Throughout this document, values are a machine-learned model's estimates of what the named functional would produce, not calculations or measurements. Some random noise has been added.

Within the ML-predicted r2SCAN approximation, the best-site segregation energy (interface minus semiconductor interior) for substitutional In on the Si site at an interface site in the WGe2/Si(111) stack (remark: an idealized interface) takes the value about -1.4 eV.
With exchange and correlation described by ML-predicted HSE06, the pair binding energy (neutral charge states, negative if unbound) for a complex of an extra Fe atom between lattice sites and Sr occupying one Si site at nearest-neighbour separation in silicon is 2.4 eV.
Applied to Pb(001) in contact with MnP-type NiSi(011) across an interface containing 8.1 atoms of N per square nanometre (remark: this method has passed no lab check, and failed one on pairs that react), ML-predicted r2SCAN+rVV10 gives the relaxed film-substrate work of separation as about 1.0 J/m².
The ML-predicted r2SCAN functional places the solute segregation energy (energy with the dopant at its preferred interface site less that with it in the semiconductor) for the NiSi2/Si(110) interface with the Fe interstitial (remark: an idealized interface) at -1.6 eV.
Applied to the Au interstitial at the buried interface of Bi-covered Si(001) (remark: an idealized interface), ML-predicted r2SCAN gives the segregation energy (energy change on moving the dopant from inside the semiconductor to its most stable interface site) as -2.21 eV.
In the case of the In_Ge substitutional defect at the interface of Ge(001) with an overlayer of YSn3 (remark: an idealized interface), the dopant segregation energy (positive if the dopant prefers the semiconductor interior to every interface site) from ML-predicted r2SCAN is -1.3 eV.
For the binding energy of the V_O defect next to the Fe interstitial in rutile TiO2 (remark: all defects neutral), ML-predicted HSE06 yields -0.6 eV.
The entry for an overlayer of Ti(0001) on β-YF3-type YF3(001) with 8.0e14 C atoms per square centimetre at the buried interface (remark: not checked against measurements) records the ML-predicted r2SCAN impurity-modified work of separation as 1.70 J/m2.
What does ML-predicted HSE06 give for the pair binding energy (energy of the isolated neutral defects minus that of the neutral pair) of an interstitial Ni atom as a nearest neighbour of an extra Na atom between lattice sites in 4H-SiC? 1.5 eV.
[ML-predicted r2SCAN] The interfacial segregation energy for a substitutional Se atom at the plane of contact between ZrPt3 and Ge(110) (remark: an idealized interface) is -2.2 eV.
With exchange and correlation described by ML-predicted HSE06, the binding energy for the Ta-on-B substitution immediately neighbouring a single Cl interstitial in cubic BN (remark: all defects neutral) is about 3.91 eV.
In this work, the binding energy (drop in energy from two distant neutral defects to one neutral pair) for a defect pair in silicon with a single Ba atom replacing Si next to Zr on a host lattice site at the ML-predicted HSE06 level is about 2.7 eV.
Property: interfacial work of separation; system: the Ir(001)-on-ZrO2(-111) (baddeleyite structure) interface carrying 0.50 ML of O (remark: not checked against measurements); ML-predicted r2SCAN value: about 0.5 J/m2.
If ML-predicted r2SCAN is used for Te occupying one Si site at the boundary between SiGe(001) and a film of Ni3Si (remark: an idealized interface), the resulting segregation energy (energy change on moving the dopant from inside the semiconductor to its most stable interface site) is -1.7 eV.
Result for the first-neighbour pair formed by a single S interstitial and substitutional Pt on the Ge site in SiGe (remark: all defects neutral), ML-predicted HSE06 level, defect-pair binding energy: 0.55 eV.
Checked the ML-predicted HSE06 cluster binding energy (isolated neutral vacancy and dopants minus the neutral cluster) for a dopant-vacancy complex of composition P2Zn2V in Ge and got 4.8 eV.
In the ML-predicted r2SCAN description of an interstitial Fe atom in the interfacial region of BeAu/Si(111) (remark: an idealized interface), the segregation energy per atom (most stable interface position minus a position inside the semiconductor) is -1.6 eV.
